# Learned estimates of DFT results

At the ML-DFT-r2SCAN level, NaNdMo2O8 (I-4) (remark: 4f levels left out) shows an estimated lowest direct bandgap including spin-orbit interaction of 3.83 eV.

At the ML-DFT-r2SCAN level, IrGaCdH6 (C2) shows an estimated lowest direct bandgap including spin-orbit interaction of 2.38 eV.